ML-r2SCAN+U gives NaVOF₃ [Pbam] (at 300 K) a coherence contribution to lattice thermal conductivity in percent of 24.4.
ML-r2SCAN+rVV10 predicts that Hf₂Se₃O [Pmn2₁] (at 300 K) has a coherence contribution to lattice thermal conductivity in percent of 1.9.
ML-r2SCAN+U+rVV10 gives MgBr2 [P-3m1] (at 300 K) a coherence contribution to lattice thermal conductivity in percent of 1.9.
ML-r2SCAN meta-GGA predicts that Mg₄TeSe₂S [Pmn2₁] (at 300 K) has a coherence contribution to lattice thermal conductivity in percent of 1.3.
ML-r2SCAN meta-GGA gives Mg₂Cu₃AgGe₂Se₈ [I-42m] (at 300 K) a coherence contribution to lattice thermal conductivity in percent of 9.8.
ML-r2SCAN meta-GGA gives CsNaTiO3 [C2/c] (at 300 K) a coherence contribution to lattice thermal conductivity in percent of 6.3.
ML-r2SCAN meta-GGA predicts that Mg₂₄Mn₇SnSe₃₂ [P31c] (at 300 K) has a coherence contribution to lattice thermal conductivity in percent of 5.4.
ML-r2SCAN meta-GGA gives ZnSn(AsO₄)₂ [C2/m] (at 300 K) a coherence contribution to lattice thermal conductivity in percent of 9.3.
ML-r2SCAN+rVV10 predicts that MgIrF6 [Cmcm] (at 300 K) has a coherence contribution to lattice thermal conductivity in percent of 6.3.
ML-r2SCAN meta-GGA gives SrBeOS [P6₃mc] (at 300 K) a coherence contribution to lattice thermal conductivity in percent of 1.6.
ML-r2SCAN meta-GGA gives Ra₃AlN₃ [P2₁/c] (at 300 K) a coherence contribution to lattice thermal conductivity in percent of 27.6.
ML-r2SCAN meta-GGA gives LiDyP₄O₁₂ (lithium dysprosium tetraphosphate) [C2/c] (at 300 K) a coherence contribution to lattice thermal conductivity in percent of 12.0.
ML-r2SCAN meta-GGA gives U₂MnO₇ [P-1] (at 300 K) a coherence contribution to lattice thermal conductivity in percent of 10.4.
ML-r2SCAN+rVV10 gives Ag3P4 [Fdd2] (at 300 K) a coherence contribution to lattice thermal conductivity in percent of 17.7.
ML-r2SCAN meta-GGA predicts that KFrTiO₃ [C2/c] (at 300 K) has a coherence contribution to lattice thermal conductivity in percent of 12.2.
ML-r2SCAN meta-GGA gives SrP2N4 [Cc] (at 300 K) a coherence contribution to lattice thermal conductivity in percent of 3.3.
ML-r2SCAN meta-GGA predicts that NaNdTi2O6 [Pmc21] (at 300 K) has a coherence contribution to lattice thermal conductivity in percent of 22.3.
ML-r2SCAN meta-GGA gives Gd(SeO3)I [Pnma] (at 300 K) a coherence contribution to lattice thermal conductivity in percent of 13.4.
ML-r2SCAN meta-GGA predicts that Na5InO4 [C2/m] (at 300 K) has a coherence contribution to lattice thermal conductivity in percent of 11.8.
ML-r2SCAN meta-GGA predicts that GdBiAl₂O₆ [Imm2] (at 300 K) has a coherence contribution to lattice thermal conductivity in percent of 14.4.
ML-r2SCAN meta-GGA predicts that Ga₂AlCrSe₆ [Cm] (at 300 K) has a coherence contribution to lattice thermal conductivity in percent of 1.6.
ML-r2SCAN+U gives KAgMn₂Sn₄O₁₂ [C2/m] (at 300 K) a coherence contribution to lattice thermal conductivity in percent of 10.0.
ML-r2SCAN meta-GGA predicts that Li2BaGeO4 [Pmn21] (at 300 K) has a coherence contribution to lattice thermal conductivity in percent of 12.0.
ML-r2SCAN meta-GGA predicts that Re₇Si₁₀B₂₁As₃₂ [P-4] (at 300 K) has a coherence contribution to lattice thermal conductivity in percent of 0.4.
ML-r2SCAN+U predicts that Ni₃TeO₆ (nickel orthotellurate) [R-3] (at 300 K) has a coherence contribution to lattice thermal conductivity in percent of 4.2.
ML-r2SCAN meta-GGA predicts that CaP₂ [P2₁/m] (at 300 K) has a coherence contribution to lattice thermal conductivity in percent of 4.3.
ML-r2SCAN+rVV10 predicts that Li₄Be₂AlFe₆Co₃Te₁₆ [P-1] (at 300 K) has a coherence contribution to lattice thermal conductivity in percent of 8.2.
ML-r2SCAN+rVV10 gives Sr2Bi2Se5 [P-3m1] (at 300 K) a coherence contribution to lattice thermal conductivity in percent of 8.0.
ML-r2SCAN meta-GGA gives KY2LiS4 [Cmcm] (at 300 K) a coherence contribution to lattice thermal conductivity in percent of 5.8.
ML-r2SCAN meta-GGA gives Ba₃GaSiNi₂H₁₃ [P3m1] (at 300 K) a coherence contribution to lattice thermal conductivity in percent of 9.6.
ML-r2SCAN meta-GGA gives Co₂CdGeAs₄ [Pmn2₁] (at 300 K) a coherence contribution to lattice thermal conductivity in percent of 1.6.
ML-r2SCAN meta-GGA gives spinel ZnCr₂Se₄ (at 300 K) a coherence contribution to lattice thermal conductivity in percent of 1.8.